compound; space group; theory; interband imaginary permittivity ε″ at 1.25 eV
ordered Hf₄.₅Ti₀.₅In₃BC₃; P3̄m1, no. 164; ML-DFT (r2SCAN); 21.9
AuCu₄Dy; F4̄3m, no. 216; ML-DFT (r2SCAN); 9.5
Al₂Ga₉Sb; P4/mmm, no. 123; ML-DFT (r2SCAN); 58.6
Mn₉Pd₂Ba₃; Immm, no. 71; ML-DFT (r2SCAN); 23.6
Pt₉Sn₂Ni₉Mg₄; P4̄, no. 81; ML-DFT (r2SCAN); 37.2
V4CoRh5; P4/mmm; ML-DFT (r2SCAN); 45.2
Hf9Mg3Mn2Pd50; Fddd; ML-DFT (r2SCAN); 22.8
BaPdSb; P63/mmc; ML-DFT (r2SCAN); 8.7
Mg₅Rh₅Y₂; Ibam, no. 72; ML-DFT (r2SCAN); 30.5
YSc3Tc8; P3m1; ML-DFT (r2SCAN); 50.2
Rh₂CaSi₃; P6/mmm, no. 191; ML-DFT (r2SCAN); 24.4
RuAg₂Ga₈Zr; Pbam, no. 55; ML-DFT (r2SCAN); 34.8
LaZn3Al; I4mm; ML-DFT (r2SCAN); 20.6
Ni₂ThB₂C; I4/mmm, no. 139; ML-DFT (r2SCAN); 13.6
In₃PtBa₁₂; P4/mmm, no. 123; ML-DFT (r2SCAN); 21.9
Sr2Rh3Si5; Ibam; ML-DFT (r2SCAN); 25.8
HfY₃Sb₅; P6₃/mcm, no. 193; ML-r2SCAN+rVV10; 19.3
Al7Co16AsAu8; C2/m; ML-DFT (r2SCAN); 30.1
Ga₂Ir₅Y₂; P4/mmm, no. 123; ML-DFT (r2SCAN); 33.7
Cr₆TiTa₃B₃; P6₃/mmc, no. 194; ML-DFT (r2SCAN); 38.7
Rh₁₂Sc₂Si₇; P3̄, no. 147; ML-DFT (r2SCAN); 38.5
Sn₃SbSSe; P2₁/m, no. 11; ML-r2SCAN+rVV10; 14.6
BiFe3; P-6m2; ML-DFT (r2SCAN); 30.7
Zn₇InCa₂; P4̄2₁m, no. 113; ML-DFT (r2SCAN); 18.8
GaAg₃Y₄; P4/mmm, no. 123; ML-DFT (r2SCAN); 19.6
Ti₂Zr₂P₂N; Cmcm, no. 63; ML-DFT (r2SCAN); 29.1
Cu₄GaAg₃; I4/mmm, no. 139; ML-DFT (r2SCAN); 13.0
MoNb₅; Cmmm, no. 65; ML-DFT (r2SCAN); 17.3
Cu₃Ta₂Zr₄P₃; C222₁, no. 20; ML-DFT (r2SCAN); 27.8
PrIn8Si5Au2; P1; ML-DFT (r2SCAN); 38.9
CoMnSb; F4̄3m, no. 216; ML-DFT (r2SCAN); 11.0
CoS; Cmcm; ML-r2SCAN+rVV10; 16.6